Approximate values from a learned model for real and hypothetical materials (not calculations)

ML-r2SCAN+rVV10 run on melt-quenched amorphous Ge–Se–S (26 at.% Ge, 67 at.% Se and 7 at.% S) (remark: a learned potential made the glass) finished: density ρ = 3.98 g cm⁻³
ML-r2SCAN+rVV10 run on P₂O₅ (P1, No. 1) finished: static dielectric constant κ = 5.53
ML-r2SCAN, over all directions run on C₉H₁₃N₅O₅ (P2₁, No. 4) finished: conduction-band effective mass = 10.7 m₀
ML-HSE06 run on ScSbSe₃ (P2₁/m, No. 11), bromine at the selenium position (remark: further charges may be stable) finished: (+1/0) thermodynamic transition level above the valence band edge = 0.99 eV
ML-r2SCAN run on YAg₅ (P6/mmm, No. 191) finished: heat of formation = -0.11 eV per atom
ML-r2SCAN run on Dy₄Sb₃S (I4/mmm, No. 139), (100)-oriented surface finished: E_surf = 0.58 J m⁻²
an ML model of a dielectric-dependent hybrid + SOC run on β-Ga₂O₃–β-Al₁.₅Ga₀.₅O₃ heterointerface, pseudomorphic on β-Al₀.₇₅In₀.₅Ga₀.₇₅O₃(2̄01) (remark: this method failed a lab check) finished: barrier height for holes going from β-Ga₂O₃ to β-Al₁.₅Ga₀.₅O₃ = 0.35 eV
ML-r2SCAN run on ordered Ta₀.₅Nb₀.₅CuAl (Amm2, No. 38), (100)-oriented surface finished: Ead of S using r²SCAN = -2.85 eV
ML-r2SCAN run on Y3Zr on amorphous SiO2 (remark: a learned potential made the glass) finished: unrelaxed work of adhesion = 3.52 J m⁻²
ML-r2SCAN run on Sr₆PbO₈ (Fm3̄m, No. 225) finished: static dielectric constant κ = 12.8
ML-r2SCAN run on Sc₆AsHf₅ (C2/m, No. 12) finished: Drude plasma frequency = 1.98 eV
ML-r2SCAN+rVV10 with HSE06 band edges run on Fm-3m KCl(100) on I-42d SiO2(001), fit 2 finished: barrier height for holes going from KCl to SiO₂ = 1.95 eV
ML-r2SCAN run on TiNbVB₆ (P6̄m2, No. 187) finished: estimated Eg = 0.00 eV
ML-r2SCAN with HSE06 band edges run on Ag₅Nd₄Si₄O₁₆F (I4̄, No. 82), fluorine-on-oxygen antisite defect, in the growth that favours it most (remark: further charges may be stable) finished: formation energy for EF in the middle of the band gap = 1.31 eV
ML-r2SCAN run on Y₈Zn₂Ag₃Au₃ (R3, No. 146), (112̄0)-oriented surface finished: E_surf = 1.15 J m⁻²
ML-r2SCAN+U run on Lu₂ZnO₄ (Cmc2₁, No. 36) finished: conduction-band effective mass = 0.41 m₀
ML-r2SCAN run on Hf₅Ge₃/InGaP₂ (001) Schottky contact finished: interfacial energy per unit area (γ_int) = -0.10 J m⁻²
ML-r2SCAN run on Bi2Te2S (P63mc), (10-10) surface finished: ionization energy = 5.27 eV
ML-r2SCAN+rVV10 run on melt-quenched amorphous C–S (32 at.% C and 68 at.% S, 2.604 g/cm3) (remark: a learned potential made the glass) finished: formation energy E_f = 0.25 eV per atom
ML-r2SCAN, quasi-harmonic to first order run on TiV₂C₂ (Immm, No. 71) finished: mean linear thermal expansion coefficient at 300 K from r2SCAN = 4.9 ppm/K
ML-r2SCAN+rVV10 run on Cs₂SrThSe₄ (P2/m, No. 10) finished: heat of formation = -1.97 eV per atom
ML-r2SCAN run on PdSiF6 (P-31c) finished: hole mass = 23.1 m₀
ML-r2SCAN+rVV10 run on TiSe₂ (2L) (remark: this method failed a lab check) finished: work of separation W_sep = 0.329 J m⁻²
ML-HSE06 run on Sr₆In₃Ga₂Sb₃S₁₇ (P1̄, No. 2) finished: electronic contribution to the dielectric constant = 6.03